Learned estimates of DFT results for known or invented materials (not first-principles results):

When amorphous Si0.6Ge0.4O2 on SiGe is calculated with ML-r2SCAN with hybrid band edges, after melting in r2SCAN (remark: this method failed a lab check), the electron barrier is 2.38 eV. We ran ML-r2SCAN with HSE06's shift on glassy Ge22.5Ca12.4Si2.6O62.5 (remark: a learned potential made the glass; this method failed a lab check) and found that its predicted Tauc gap is 4.59 eV. When amorphous SiO2/HfO2 with a mixed-oxide dipole layer (50% Ga, 50% Y) is calculated with ML-r²SCAN (remark: a learned potential made the glass; this method failed a lab check; the HfO2 is largely crystalline), the threshold shift is -0.173 V. We ran ML-r2SCAN+rVV10 on Hg2ZnTeSe2 (space group #119) (remark: without LO-TO splitting) and found that its highest zone-center phonon is 194 cm⁻¹. We ran ML-r2SCAN+rVV10 on amorphous Ga87Sb13 oxide (remark: a learned potential made the glass) and found that its density is 5.45 g/cm³. We ran ML-r2SCAN+rVV10 with HSE06 band edges on Co replacing Sn (Co_{Sn}) in SnSeS (space group #156) (remark: further charges may be stable) and found that its transition level above valence band (0/-1) is 0.98 eV. We ran ML-r2SCAN+rVV10 on Ag(001) on TiC(001) (rock salt structure) (remark: this method failed a lab check) and found that its work of separation is 1.65 J/m². When Ru(0001) on YAlO3(001) (orthorhombic perovskite structure) is calculated with ML-r2SCAN+rVV10 (remark: this method failed a lab check), the work of separation is 1.72 J/m². When a (001)-oriented surface of Hf6IrMo11O48 (space group #8) is calculated with ML-r²SCAN, the ionization energy is 7.79 eV. When a (111)-oriented surface of spinel Y2MgTe4 (from the bulk band edges) is calculated with ML-r2SCAN+rVV10, the ionization energy is 4.89 eV. We ran an ML model of a learned potential on amorphous Sb81Mn19 oxide and found that its density is 4.20 g/cm³. When the β-AlGa0.75In0.25O3–β-AlGaO3 heterointerface (substrate: β-In0.25Ga1.75O3(001)) is calculated with an ML model of a dielectric-dependent hybrid + spin-orbit coupling (remark: this method failed a lab check), the electron barrier from the first layer into the second is 0.30 eV.